Surrogate-model predictions

{"compound": "HfO2", "space_group": "Pca21", "system": "interstitial gold diffusion, polar orthorhombic, charge +1", "method": "ML-estimated r2SCAN", "long-range migration barrier [eV]": 1.25}
{"compound": "rhombohedral YOF", "system": "Ta on Y moving with a neighbouring V_Y, q = -1", "method": "ML-estimated r2SCAN", "migration enthalpy [eV]": 3.47}
{"compound": "Ir", "space_group": "Fm-3m", "system": "substitutional Cd on the Ir sublattice diffusing with a Ir vacancy, fcc", "method": "ML-estimated r2SCAN", "activation energy for migration [eV]": 2.53}
{"compound": "ZrO2", "space_group": "P42/nmc", "system": "Cl migration by the vacancy mechanism, tetragonal, on O's site, paired with a vacancy of O, charge +1", "method": "ML-predicted r2SCAN", "energy barrier for diffusion (excluding formation) [eV]": 2.54}
{"compound": "rock-salt MgO", "system": "diffusing Te interstitials with charge 0", "method": "ML-predicted r2SCAN", "activation energy for migration [eV]": 0.99}
{"compound": "Si", "space_group": "Fd-3m", "system": "Cd_Si + V_Si complex with charge -2, diamond-cubic", "method": "ML-predicted r2SCAN", "activation energy for migration [eV]": 1.83}
{"compound": "TiO2", "system": "Ni_i [+4], rutile", "method": "ML-r2SCAN", "migration barrier [eV]": 2}
{"compound": "SiC", "system": "Si-site N with an adjacent Si vacancy carrying total charge +2, 4H", "method": "estimated HSE06", "activation energy for migration [eV]": 7.06}
{"compound": "Cu", "space_group": "Fm-3m", "system": "vacancy-mediated Cl diffusion, fcc, on Cu's site, paired with a vacancy of Cu", "method": "ML-r2SCAN", "migration energy [eV]": 0.77}
{"compound": "zinc-blende ZnTe", "system": "substitutional Sc on the Zn sublattice diffusing with a Zn vacancy [-1]", "method": "ML-HSE06", "migration enthalpy [eV]": 1.39}
{"compound": "BeO", "system": "La_Be-V_Be pair in charge state -1, wurtzite", "method": "ML-estimated r2SCAN", "energy barrier for diffusion (excluding formation) [eV]": 2.59}
{"compound": "Ga2O3", "system": "Ta_Ga bound to a nearest-neighbour Ga vacancy with charge -1, β-phase", "method": "surrogate r2SCAN", "migration barrier [eV]": 2.7}
{"compound": "wurtzite ZnO", "system": "Si(i)(0)", "method": "surrogate r2SCAN", "migration enthalpy [eV]": 0.94}
{"compound": "wurtzite GaN", "system": "F_N with a neighbouring V_N, q = +1", "method": "ML-predicted r2SCAN", "energy barrier for diffusion (excluding formation) [eV]": 3.8}
{"compound": "rutile GeO2", "system": "Ga_Ge + V_Ge complex carrying total charge -5", "method": "ML-predicted HSE06", "migration enthalpy [eV]": 2.47}
{"compound": "C54 TiSi2", "system": "vacancy-mediated Nb_Si (V_Si partner)", "method": "surrogate r2SCAN", "activation energy for migration [eV]": 1.75}
{"compound": "Si3N4", "space_group": "P63/m", "system": "interstitial Br atoms in the +3 charge state, β-phase", "method": "ML-r2SCAN", "migration energy [eV]": 0.54}
{"compound": "AlAs", "space_group": "F-43m", "system": "diffusing Ga interstitials in charge state -1, zinc-blende", "method": "estimated r2SCAN", "diffusion barrier [eV]": 1.14}
{"compound": "bixbyite Sc2O3", "system": "diffusing C interstitials in the +2 charge state", "method": "ML-r2SCAN", "diffusion barrier [eV]": 1.79}
{"compound": "CdTe", "space_group": "F-43m", "system": "+1 state of Ti in interstitial configuration, zinc-blende", "method": "estimated r2SCAN", "long-range migration barrier [eV]": 1.02}
{"compound": "GaAs", "system": "Cu on interstitial sites [0], zinc-blende", "method": "estimated r2SCAN", "migration barrier [eV]": 0.29}
{"compound": "Cu2O", "space_group": "Pn-3m", "system": "N atom at an interstitial site, q = +1, cuprite", "method": "ML-predicted r2SCAN", "energy barrier for diffusion (excluding formation) [eV]": 0.99}
{"compound": "bcc W", "system": "Ge_W + V_W complex", "method": "surrogate r2SCAN", "migration energy [eV]": 2.19}
{"compound": "AlN", "space_group": "P63mc", "system": "migration of interstitial Hf, wurtzite, charge +2", "method": "estimated HSE06", "hopping barrier for long-range diffusion [eV]": 1.99}
{"compound": "C", "space_group": "Fd-3m", "system": "0 state of Ga in interstitial configuration, diamond-cubic", "method": "ML-estimated HSE06", "diffusion barrier [eV]": 3.09}
{"compound": "bixbyite In2O3", "system": "N_i in the -1 charge state", "method": "ML-r2SCAN", "migration barrier [eV]": 1.82}
{"compound": "Y3Al5O12", "system": "Zr(i)(+4), garnet", "method": "ML-predicted r2SCAN", "activation energy for migration [eV]": 1.73}
{"compound": "Y2O3", "space_group": "Ia-3", "system": "S migration by the interstitial mechanism, bixbyite, charge -2", "method": "estimated r2SCAN", "kinetic barrier to long-range diffusion [eV]": 1.7}
{"compound": "bulk 2H-WSe2", "system": "interstitial Cr atoms, q = +1", "method": "estimated r2SCAN", "energy barrier for diffusion (excluding formation) [eV]": 0.94}
{"compound": "LiTaO3", "system": "interstitial Sn atom in the +4 charge state, rhombohedral", "method": "surrogate r2SCAN", "activation energy for migration [eV]": 2.51}
{"compound": "TaC", "space_group": "Fm-3m", "system": "substitutional Nb on the Ta sublattice diffusing with a Ta vacancy, rock-salt", "method": "ML-predicted r2SCAN", "migration barrier [eV]": 4.94}
{"compound": "ZrSiO4", "system": "interstitial As atom with charge +1, zircon-type", "method": "surrogate HSE06", "migration enthalpy [eV]": 0.69}